Task: estimate the ML-r2SCAN meta-GGA result for Ba2Rh5Au5 (space group Pmmm, orthorhombic).
Answer: minimum unscreened plasma frequency 2.61 eV

Task: estimate the ML-r2SCAN meta-GGA result for BaCu2P2 (space group I4/mmm, tetragonal).
Answer: minimum unscreened plasma frequency 2.38 eV

Q: What does ML-r2SCAN meta-GGA give for TiRhAl (space group P63/mmc, hexagonal)?
A: The minimum unscreened plasma frequency is 3.32 eV.

Q: What does ML-r2SCAN meta-GGA give for Ba6LiCo6Cu3Ag2Ge12 (space group Cm, monoclinic)?
A: The minimum unscreened plasma frequency is 1.08 eV.

Q: What does ML-r2SCAN meta-GGA give for Mg3Zr7AlRu2Au9 (space group P4/mmm, tetragonal)?
A: The minimum unscreened plasma frequency is 2.44 eV.

Q: What does ML-r²SCAN+U give for Ag3BiF7 (space group Cmmm)?
A: The minimum unscreened plasma frequency is 0.35 eV.

Task: estimate the ML-r2SCAN meta-GGA result for LaY2Al9 (space group R-3m, rhombohedral).
Answer: minimum unscreened plasma frequency 3.35 eV

Task: estimate the ML-r2SCAN meta-GGA result for Sc2Rh3PdGa4 (space group P-4m2, tetragonal).
Answer: minimum unscreened plasma frequency 3.69 eV

Task: estimate the ML-r2SCAN meta-GGA result for NbNi9In2 (space group P4/mmm, tetragonal).
Answer: minimum unscreened plasma frequency 2.01 eV

Q: What does ML-r2SCAN meta-GGA give for BaSrZn2 (space group Pmc21)?
A: The minimum unscreened plasma frequency is 1.79 eV.

Task: estimate the ML-r2SCAN meta-GGA result for VLiP2 (space group Pnma, orthorhombic).
Answer: minimum unscreened plasma frequency 1.43 eV

Task: estimate the ML-r2SCAN meta-GGA result for Pd3Pt3Ge2 (space group Pmmm, orthorhombic).
Answer: minimum unscreened plasma frequency 2.02 eV

Task: estimate the ML-r2SCAN meta-GGA result for LaNi3Si7 (space group R-3c).
Answer: minimum unscreened plasma frequency 2.31 eV

Q: What does ML-r2SCAN meta-GGA give for ZrTaTiN2 (space group R-3m, rhombohedral)?
A: The minimum unscreened plasma frequency is 4.36 eV.

Task: estimate the ML-r2SCAN meta-GGA result for TiNiGe5 (space group P4/mmm, tetragonal).
Answer: minimum unscreened plasma frequency 3.97 eV

Q: What does ML-r2SCAN meta-GGA give for Hf12ScGa12Si6 (space group Pmma, orthorhombic)?
A: The minimum unscreened plasma frequency is 1.88 eV.

Task: estimate the ML-r2SCAN meta-GGA result for Au2In (space group Cmc21, orthorhombic).
Answer: minimum unscreened plasma frequency 5.54 eV

Task: estimate the ML-r²SCAN+rVV10 result for Ba3SnS (space group Imm2, orthorhombic).
Answer: minimum unscreened plasma frequency 0.40 eV

Q: What does ML-r2SCAN meta-GGA give for La2NiTi2 (space group C2/m, monoclinic)?
A: The minimum unscreened plasma frequency is 1.82 eV.

Q: What does ML-r2SCAN meta-GGA give for Ba2NbV7Se6 (space group P4/mmm, tetragonal)?
A: The minimum unscreened plasma frequency is 0.40 eV.

Q: What does ML-r2SCAN meta-GGA give for Sc2Ti3Zn3Pd24 (space group Pmmm, orthorhombic)?
A: The minimum unscreened plasma frequency is 2.54 eV.

Q: What does ML-r2SCAN meta-GGA give for Zr4Nb6CoCu2Mo7 (space group P3m1, trigonal)?
A: The minimum unscreened plasma frequency is 2.64 eV.

Task: estimate the ML-r2SCAN meta-GGA result for Ba2Cu5Si3 (space group Ibam, orthorhombic).
Answer: minimum unscreened plasma frequency 2.29 eV

Task: estimate the ML-r2SCAN meta-GGA result for CrRh2Pd (space group P4/mmm).
Answer: minimum unscreened plasma frequency 5.08 eV

Q: What does ML-r2SCAN meta-GGA give for LaZr3ZnMo (space group Cmmm, orthorhombic)?
A: The minimum unscreened plasma frequency is 2.56 eV.

Task: estimate the ML-r2SCAN meta-GGA result for Sc8Al3Cu8Ni (space group P4/mbm, tetragonal).
Answer: minimum unscreened plasma frequency 2.19 eV

Task: estimate the ML-r2SCAN meta-GGA result for Pb6PdPt5 (space group Cmmm, orthorhombic).
Answer: minimum unscreened plasma frequency 5.01 eV

Q: What does ML-r²SCAN+U give for Rb2Pu2F7 (space group Cmmm, orthorhombic)?
A: The minimum unscreened plasma frequency is 0.04 eV.

Task: estimate the ML-r2SCAN meta-GGA result for Ni2AuSn2 (space group P4/mbm, tetragonal).
Answer: minimum unscreened plasma frequency 4.35 eV

Q: What does ML-r2SCAN meta-GGA give for ZrYAu2Ge2 (space group P3m1, trigonal)?
A: The minimum unscreened plasma frequency is 2.30 eV.

Task: estimate the ML-r²SCAN+rVV10 result for Ta2CSb2 (space group R-3m).
Answer: minimum unscreened plasma frequency 1.55 eV

Task: estimate the ML-r2SCAN meta-GGA result for Hf3Ir13 (space group Amm2, orthorhombic).
Answer: minimum unscreened plasma frequency 3.50 eV